Values estimated by a neural network for materials that may not exist

Task: estimate the ML-r2SCAN result for Na5Li3Ti2Te8 (C2/c).
Answer: Young modulus 20.8 GPa

Q: What does ML-r2SCAN+U give for MgNpF6 (Fm-3m)?
A: The valence-band density-of-states effective mass is 37.3 m_0.

Task: estimate the ML-r2SCAN result for Al3CrCo9Ir3 (P4/mmm).
Answer: elastic stiffness constant C12 114 GPa

Q: What does ML-r2SCAN+U+rVV10 shifted to the HSE06 gap give for KCo2SbBr8 (R-3)?
A: The ordinary index n_o at 589 nm (E ⊥ c) is 2.17.

Q: What does ML-r2SCAN give for La4RuMn (Cmmm)?
A: The Im ε_inter at ħω = 1.5 eV is 27.5.

Task: estimate the ML-r2SCAN result for Sr4Zn3IrPd4 (I-4m2).
Answer: imaginary relative permittivity (2nk) at 633 nm 14.2

Q: What does ML-r2SCAN give for RuSbO4 (I4_1md)?
A: The volume scaling exponent of the magnetic moment is 0.49.

Task: estimate the ML-r2SCAN result for Sr5Al2Si2N8 (Pbcn).
Answer: E(VB) − E(VB−1) 0.001 eV